Estimates, from a fitted model

For each compound: ML-estimated volume per atom [Å³/atom]; ML-estimated Debye temperature θ_D [K]; ML-estimated enthalpy of formation ΔH_f [eV atom⁻¹]; ML-estimated shear modulus G [GPa]
B6H12PdSe3I2 = 14.52 179 -0.20 6.1
Fe₂LiN₃Sr₂ = 15.23 374 -0.70 41
ScH₃NF₃ = 10.84 412 -2.2 19
V2Sb4S11 = 22.4 225 -0.48 16
FeNiCCl₄O = 22.1 204 -0.9 9
K3PrB2O6 [P21/c] = 15.06 354 -2.7 24
BH₄C₃Cl₃O₂ [P-1] = 14.12 228 -0.68 5.3
Ba₂Ca(VO₄)₂ = 14.95 361 -3.1 36